Machine-learning estimates, not calculations

Formula  Functional  Remark  Work of separation [J/m^2]
I4/mmm ZrAl3(001) on I-42m Ag2ZnSnS4(001)  estimated r2SCAN+rVV10  this method failed a lab check: work of separation  1.51
Pmmn CrSBr(001) on P-3m1 SrMg2Bi2(10-11)  estimated r2SCAN+rVV10  -  0.22
C2/m CuAl(11-2) on Fm-3m CdF2(110)  estimated r2SCAN+rVV10  this method failed a lab check: work of separation  1.38
3C-Ag(100)/cubic LaSb(100) interface  estimated r2SCAN+rVV10  -  1.36
body-centered cubic Li(100)/cubic Laves phase LuIr2(100) interface  estimated r2SCAN+rVV10  -  2.72
rhombohedral Sb(01-15)/hexagonal Hf(10-10) interface  estimated r2SCAN+rVV10  -  2.48
Pnma Cr3C(011) on P63/mmc Zr(10-10)  estimated r2SCAN+rVV10  -  4.49
rhombohedral PdCoO2(0001)/cubic Pd3Sn(111) interface  estimated r2SCAN+rVV10  -  4.11
I4/mmm TiGa3(001) on C2/m TaTe2(20-1)  estimated r2SCAN+rVV10  -  1.18
Pnma PtSi(100) on P63/mmc Ti2InN(0001)  estimated r2SCAN+rVV10  -  4.45
orthorhombic Ag3Sn(021)/cubic Co2MnSi(211) interface  estimated r2SCAN+rVV10  -  2.54
Im-3m Nb(100) on P63/mmc MnTe(10-10)  estimated r2SCAN+rVV10  this method failed a lab check: work of separation  2
cubic MgAg(111)/orthorhombic BaCl2(001) interface  estimated r2SCAN+rVV10  this method failed a lab check: work of separation  0.7
tetragonal Ti5Te4(110)/hexagonal SrAgP(10-12) interface  estimated r2SCAN+rVV10  this method failed a lab check: work of separation  0.88
face-centered cubic Au(110)/monoclinic Ni3Sn4(001) interface  estimated r2SCAN+rVV10  -  2.25
La(001)/pseudobrookite-type Ta3N5(011)  estimated r2SCAN+rVV10  this method failed its lab check  2.52
orthorhombic Sb2Se3(101)/orthorhombic LaAsTe(001) interface  estimated r2SCAN+rVV10  -  0.51
hexagonal K3Sb(10-11)/trigonal CaMg2N2(0001) interface  estimated r2SCAN+rVV10  -  0.39
Pm-3m PdCu3(100) on Fd-3m ZnAl2S4(100)  estimated r2SCAN+rVV10  this method failed a lab check: work of separation  1.45
P4/mbm Nb3Si2(100) on R-3m Ba3As2O8(0001)  estimated r2SCAN+rVV10  this method failed a lab check: work of separation  1.04
Cmcm YSi(010) on Fm-3m NbN(100)  estimated r2SCAN+rVV10  -  1.71
tetragonal AgGaSe2(101)/marcasite-type OsSb2(010) interface  estimated r2SCAN+rVV10  -  0.75
face-centered cubic Pt(111)/δ-TaNi3(001) interface  estimated r2SCAN+rVV10  -  4.76
RuAl(110)/Pt-terminated delafossite-type PtCoO2(0001)  estimated r2SCAN+rVV10  this method has passed no lab check, and failed one on pairs that react  5.67